Machine-learning estimates, not calculations

Crystal; Symmetry; System; Functional; Kinetic barrier to long-range diffusion [eV]
TaC; Fm-3m; vacancy-mediated P_Ta (V_Ta partner), rock-salt; ML-predicted r2SCAN; 4.7